Surrogate-model predictions for real and hypothetical materials (not calculations).

crystal & symmetry & theory & B$_{0}$ [GPa] \\
\hline
NiCuSb$_{2}$ & Pnnm, #58 & ML-DFT-r2SCAN & 103 \\
CePd2Ga2 & P4/nmm & ML-DFT-r2SCAN & 106 \\
Si$_{4}$Al$_{2}$S & P-3m1, #164 & ML-DFT-r2SCAN & 43.5 \\
NaGeBO$_{4}$ & Pca2$_{1}$, #29 & ML-DFT-r2SCAN & 84 \\